Wherever a method is named below, the value is a machine-learned estimate of what it would give, not a calculation or measurement. Some random noise has been added.

[ML-estimated r2SCAN meta-GGA] The best-site segregation energy for an interstitial Mo atom in the interfacial region of Gd₅Si₃ (relaxed from COD 1533596)/germanium(111) (remark: an idealized interface) is about -5.2 eV.
For a complex of one vacancy and two Bi and one Mg on adjoining lattice sites in diamond cubic Si (Fd-3m) (remark: all defects neutral), the ML-estimated HSE06 hybrid DFT cumulative binding energy is 6.2 eV.
The table lists the ML-estimated r2SCAN meta-GGA segregation energy (negative when the best interface site is more stable than a site inside the semiconductor) for Y₃Si₅ on germanium(111) with the Pt interstitial at the interface (remark: an idealized interface) as about -4.2 eV.
For the Co–Ni complex (Co$_\text{i}$–Ni$_\text{Si}$) in zinc blende SiGe (an ordered alloy), we find the ML-estimated HSE06 hybrid DFT binding energy (positive if they attract) (between neutral defects) to be 1.8 eV.
For the SnBe3V cluster in diamond-cubic Ge (Fd-3m) (remark: all defects neutral), the cumulative binding energy at the ML-estimated HSE06 hybrid DFT level of theory is 2.5 eV.
Modelling antimony(0001) deposited over Cl impurities at 1.4e15 cm⁻² on V-terminated SrVO₃(001) (remark: not checked against measurements) with ML-estimated r2SCAN meta-GGA, one finds that the interfacial work of separation is about 1.4 J/m2.
Checked the ML-estimated HSE06 hybrid DFT E_bind (energy released on pairing) for neutral defects for sodium at an interstitial site neighboring nickel at an interstitial site in α-Ge and got 1.12 eV.
Evaluating the segregation energy (minimum dopant energy over interface sites minus its energy within the semiconductor) for interstitial Cu at an interface site in the scandium monogermanide (CrB type)/SiGe(110) stack (remark: an idealized interface) with ML-estimated r2SCAN meta-GGA gives -1.1 eV.
ML-estimated r²SCAN+rVV10 impurity-modified work of separation for ruthenium diboride (210) coated with tin(100), with Cl at an areal density of 9.4 nm^-2 at the boundary (remark: this method has passed no lab check, and failed one on pairs that react): about 0.3 J/m2.
Question: For interstitial vanadium at the interface of gadolinium on SiGe(110) (remark: an idealized interface), what is the segregation energy (dopant energy at the best interface site minus that inside the semiconductor) in ML-estimated r2SCAN meta-GGA? Answer: -3.0 eV.
Here the interfacial work of separation (both surfaces relaxed, impurity retained by the one that binds it more strongly) for titanium nitride (001) on ε-TaN-structured tantalum nitride (112̄0) with 11.5 B atoms per square nanometre between them (remark: not checked against measurements) is given by ML-estimated r2SCAN meta-GGA as about 1.8 J/m2.
